Calculated results with some random noise added

1. c-Si, substitutional Sn impurity adjacent to a substitutional Al impurity (Sn_Si–Al_Si): approximate HSE06 (remark: Al_Si–Sn_Si(0) may not be converged) E_bind (> 0 is attractive) for Al_Si^- + Sn_Si^0 + h⁺ -> (Al_Si–Sn_Si)^0 -0.02 eV
2. wurtzite GaN (space group P63mc, #186), interstitial Li adjacent to Be at the Ga position (Li_i–Be_Ga): approximate HSE06 E_bind (> 0 is attractive) for Be_Ga^- + Li_i^+ -> (Be_Ga–Li_i)^0 0.82 eV
3. monoclinic ZrO2, O vacancy adjacent to C at the O position (V_O–C_O): approximate HSE06 (remark: C_O–v_O(+6) may not be converged; the host may rearrange around C_O(+4)) E_bind (> 0 is attractive) for C_O^4+ + V_O^2+ -> (C_O–V_O)^6+ 0.08 eV
4. α-quartz SiO2 (space group P3221, #154), O self-interstitial adjacent to an O self-interstitial (O_i–O_i): approximate HSE06 E_bind (> 0 is attractive) for O_i^- + O_i^- -> (O_i–O_i)^2- 0.71 eV
5. alpha-Al2O3 (space group R-3c), Al vacancy: approximate HSE06 (remark: v_Al can rearrange into a lower defect) trap level E_t − E_v (−/2−) 1.29 eV
6. ferroelectric orthorhombic HfO2, N at the O position adjacent to Al at the Hf position (N_O–Al_Hf): approximate HSE06 E_bind (> 0 is attractive) for Al_Hf^- + N_O^2+ -> (Al_Hf–N_O)^+ 1.83 eV
7. wurtzite BeO (space group P63mc), vacancy of Be next to a vacancy of O: approximate HSE06 E_bind (> 0 is attractive) for V_Be^0 + V_O^2+ -> (V_Be–V_O)^2+ 1.78 eV
8. monoclinic HfZrO4 (space group Pc, #7), Y at the Hf position adjacent to C at the O position (Y_Hf–C_O), ordered arrangement of the alloy atoms: approximate HSE06 trap level E_t − E_v (2−/3−) 3.79 eV
9. SiC (space group F-43m), P migration by the vacancy mechanism, 3C, on Si's site, paired with a vacancy of Si, charge 0, unpaired electrons: 1: approximate HSE06 3D migration barrier 4.9 eV
10. cubic Y2O3 (space group Ia-3, #206), Zr at the Y position adjacent to Zr at the Y position (Zr_Y–Zr_Y): approximate HSE06 trap level E_t − E_v (−/2−) 5.15 eV
11. wurtzite ZnO (space group P63mc), Si on Zn's site next to a vacancy of Zn: approximate HSE06 E_bind (> 0 is attractive) for Si_Zn^2+ + V_Zn^2- -> (Si_Zn–V_Zn)^0 1.78 eV
12. 2H-WS2 (space group P63/mmc, #194), S vacancy adjacent to Mo at the W position (V_S–Mo_W): approximate HSE06 E_bind (> 0 is attractive) for Mo_W^0 + V_S^0 -> (Mo_W–V_S)^0 0.14 eV
13. monoclinic Ga2O3, Ga vacancy adjacent to Zr at the Ga position (V_Ga–Zr_Ga): approximate HSE06 (remark: Zr_Ga–v_Ga can rearrange into a lower defect; the host may rearrange around v_Ga(-2); v_Ga can rearrange into a lower defect) E_bind (> 0 is attractive) for E_F = E_v + E_g/2 1.4 eV
14. fluorite CaF2, interstitial H adjacent to interstitial H (H_i–H_i): approximate HSE06 E_bind (> 0 is attractive) for H_i^- + H_i^+ -> (H_i–H_i)^0 3.6 eV
15. wurtzite AlN (space group P63mc, #186), Y at the Al position adjacent to Hf at the Al position (Y_Al–Hf_Al): approximate HSE06 E_bind (> 0 is attractive) for Hf_Al^0 + Y_Al^0 -> (Hf_Al–Y_Al)^0 0.69 eV
16. zinc-blende BAs (space group F-43m, #216), diffusion of B-site Y via B vacancies, charge state -3: approximate r2SCAN (remark: In r2SCAN the search met a form with two or more host atoms on other elements' sites, 1.8 eV under the path's top) 3D migration barrier 3.51 eV